## Ag16Ni8MoSi7O32 (space group P1)
ML-r²SCAN results
ΔEf: -1.41 eV atom⁻¹

## Li2ZrSe2S (space group Immm)
ML-r²SCAN results
predicted VBM–CBM gap: 0.94 eV

## ZnIrHf4 (space group P2/c), Zn diffusing interstitially, ion charge: 2, path: the easiest
ML-r2SCAN on a learned potential's paths results
migration energy barrier: 0.44 eV

## Rb2K2ZrPo4 (space group P23)
ML-r²SCAN results
effective mass of electrons: 2.25 m_0

## melt-quenched amorphous Si0.82Sc0.18O1.716N0.129
an ML model of a learned potential results
dens.: 2.47 g/cm3

## a-ZrO2 with a crystalline LuTi overlayer, with 4.5 O/nm² at the interface
ML-r²SCAN results
remark: a learned potential made the glass; this method failed a lab check
EWF: 3.41 eV

## Ca2Pd4AuAs3 (space group P-4m2)
ML-r²SCAN results
ΔEf: -0.73 eV atom⁻¹

## Nd3Pt3Bi4 (space group I-43d)
ML-r2SCAN, quasi-harmonic to first order results
mean linear thermal expansion coefficient at 300 K from r2SCAN: 13.8 10⁻⁶/K

## CaSe(100) slab (space group F-43m)
ML-r2SCAN+rVV10 results
surface energy: 0.61 J/m2

## LaEr6ScSi4Hg4 (space group P-42m)
ML-DFT-LDA results
bulk modulus B: 84 GPa

## 4H-SiC covered by a-Sn0.8Ti0.2O2
ML-r2SCAN with hybrid band edges results
remark: a learned potential made the glass; this method failed a lab check
conduction-edge offset (insulator relative to the semiconductor): -1.48 eV

## amorphous As26Se60S14
an ML model of a learned potential results
dens.: 3.92 g/cm3